Approximate values: calculated results with some random noise added.

Turning to Sn replacing Ge or Si at the interface between Ge and the Si(110) substrate (areal density 0.8 × 10¹⁴ cm⁻²), the approximate r²SCAN band offset shift (Ge − Si) amounts to 0.00 eV.
We report the approximate HSE06 shift of the VBO and CBO (In$_{0.5}$Ga$_{0.5}$As − InP) for substitutional Fe on the Ga or In site at the In$_{0.5}$Ga$_{0.5}$As/InP(001) heterointerface (areal density 1.43 × 10¹⁴ cm⁻²) as about 0.0 eV.
Approximate HSE06 shift of the VBO and CBO (Al$_{0.25}$Ga$_{0.75}$N − GaN) for Al$_{0.25}$Ga$_{0.75}$N on (0001) GaN with Sb substitution for N at the interface (areal density 2.85 × 10¹⁴ cm⁻²): about -0.2 eV.
With approximate r²SCAN, the shift in band alignment of GaAs with respect to germanium for Pb in place of Ge at the interface of GaAs on Ge(110) (1.46×10¹⁴ per cm²) is 0.05 eV.
What does approximate HSE06 give for the shift in band alignment of Si$_{0.5}$Ge$_{0.5}$ with respect to silicon of Sn in place of Ge or Si at the interface of Si0.5Ge0.5 on Si(001) (1.69×10¹⁴ per cm²) (remark: the alloy is an ordered stand-in)? about 0.0 eV.
